Q: What does ML-r²SCAN+U give for Nb$_{2}$CrMg$_{2}$O$_{8}$ in C2/c?
A: The formation energy per atom is -2.9 eV per atom.

Task: estimate the ML-DFT-r2SCAN result for an amorphous SiO$_{2}$–HfO$_{2}$ dielectric stack whose Mg–Li–O interlayer contains 3.6×10¹⁴ cations per square centimetre (50% Mg and 50% Li) (remark: a learned potential made the glass; this method failed a lab check; the HfO2 is largely crystalline).
Answer: ΔV$_{th}$ -0.65 V

Q: What does ML-r²SCAN+D3 give for amorphous Ge$_{33}$Sb$_{23}$Te$_{44}$ (at.%) (remark: a learned potential made the glass)?
A: The energy of formation per atom is 0.1 eV per atom.

Q: What does ML-DFT-r2SCAN give for Ga$_{7}$Ni$_{2}$Sc in I4/mmm?
A: The B$_{0}$ is 103 GPa.

Task: estimate the ML model of the study of adsorption in HSE06+D4 (starting from r²SCAN's structures) result for the (2 1 1) facet of Ga$_{2}$PtHf$_{2}$ in P4/mbm.
Answer: H adsorption energy (HSE06+D4) -1.2 eV

Q: What does ML-HSE06 + SOC give for a Si$_{0.0625}$Ge$_{0.9375}$/Si$_{0.15625}$Ge$_{0.84375}$ heterostructure on a (001) GaAs substrate (remark: this method failed a lab check)?
A: The valence band offset ΔE$_{v}$ (positive if lower in the second layer) is 0.1 eV.

Q: What does ML-DFT-r2SCAN give for Au$_{3}$Ni$_{4}$Sc$_{2}$Hf$_{3}$ in Pm?
A: The G-modulus is 46 GPa.

Q: What does ML-r²SCAN+rVV10 give for Sn$_{2}$InTlBr$_{6}$ in R3?
A: The effective hole mass is 1.5 mₑ.